These calculated values have been blurred a little, so none is exact.

When Si0.5Ge0.5 on (110) Si with Zn substitution for either Ge or Si at the interface (sheet concentration of 0.6×10¹⁴ atoms/cm²) (remark: the alloy is an ordered stand-in) is treated with approximate DFT (r2SCAN), the segregation energy (from the interior of Si) is -0.48 eV.
System: Ga in place of Ge or Si at the interface of Si0.5Ge0.5 on Si(111) (1.95×10¹⁴ per cm²) (remark: the alloy is an ordered stand-in); functional: approximate hybrid DFT (HSE06); segregation energy (from the interior of Si0.5Ge0.5): about 0.0 eV.
For the segregation energy (from the interior of In0.5Ga0.5As) of Sc in place of Ga or In at the interface of In0.5Ga0.5As on InP(001) (0.72×10¹⁴ per cm²), approximate DFT (r2SCAN) yields about -0.07 eV.
If approximate DFT (r2SCAN) is used for an interstitial chlorine impurity at the film-substrate interface of Si0.5Ge0.5 on Ge(001) (sheet concentration of 0.78×10¹⁴ atoms/cm²) (remark: the alloy is an ordered stand-in), the resulting segregation energy (from the interior of Si0.5Ge0.5) is about 0.13 eV.
According to approximate DFT (r2SCAN), the segregation energy (from the interior of In0.5Ga0.5P) for Cd in place of Al, Ga or In at the interface of In0.5Al0.5P on In0.5Ga0.5P(001) (1.55×10¹⁴ per cm²) equals 0.1 eV.
With approximate hybrid DFT (HSE06), the segregation energy (from the interior of Al0.25Ga0.75As) for Sb in place of As at the interface of Al0.25Ga0.75As on GaAs(001) (1.56×10¹⁴ per cm²) is -0.01 eV.
